Rough figures, taken from calculations and perturbed at random

approximate HSE06 gives Nb on Hf's site next to Sr on Hf's site in monoclinic HfO2 (P21/c) an energy of the -2/-3 transition above the valence band top of 5.26 eV. approximate HSE06 predicts that Mg on B's site next to interstitial H in c-BN has a ε(+1/0) − E_V of 0.26 eV. approximate HSE06 predicts that interstitial O next to interstitial O in beta-Ga2O3 (C2/m) has a thermodynamic charge transition level (0/-2) from the valence band of 3.54 eV. approximate HSE06 gives a vanadium atom occupying a silicon lattice site adjacent to a boron atom occupying a silicon lattice site in 4H-silicon carbide (P6_3mc) a trap level E_t − E_v (0/−1) of 0.63 eV.